# ML estimates for materials that may not exist (not simulated directly)

compound, theory, remark, work of separation [J m⁻²]
Au₂Se in bilayer form, ML-r²SCAN+rVV10, this method failed a lab check, 0.37
TaSe₂Cl₂ in bilayer form, ML-r²SCAN+rVV10, this method failed a lab check, 0.23
MgAl₂Te₄ in bilayer form, ML-r²SCAN+rVV10, this method failed a lab check, 0.23
NiIn₂Te₄ in bilayer form, ML-r²SCAN+rVV10, this method failed a lab check, 0.29